Q: What does ML-HSE06 hybrid DFT give for tetragonal Cs1 I2 K2 O1 Rb1 (#107)?
A: The predicted E$_{g}$ is 2.40 eV.

Q: What does ML-HSE06 hybrid DFT give for orthorhombic Ba2 S4 Sn1 (#74)?
A: The predicted E$_{g}$ is 1.65 eV.

Q: What does ML-HSE06 hybrid DFT give for tetragonal Sc4 Sn1 Te4 (#76)?
A: The predicted E$_{g}$ is 0.00 eV.

Task: estimate the ML-HSE06 hybrid DFT result for triclinic C$_{6}$H$_{22}$CuN$_{4}$O$_{8}$ (#2).
Answer: predicted E$_{g}$ 4.16 eV

Q: What does ML-HSE06 hybrid DFT give for triclinic Be3 O24 P6 Sn2 Tc1 (#1)?
A: The predicted E$_{g}$ is 3.19 eV.

Task: estimate the ML-HSE06 hybrid DFT result for trigonal Nb1 Se4 Sn1 (#164).
Answer: predicted E$_{g}$ 0.00 eV

Q: What does ML-HSE06 hybrid DFT give for cubic Hg1 Rb1 Te1 Tl1 (#216)?
A: The predicted E$_{g}$ is 1.56 eV.

Q: What does ML-HSE06 hybrid DFT give for monoclinic Ag1 O3 Se1 (#12)?
A: The predicted E$_{g}$ is 1.34 eV.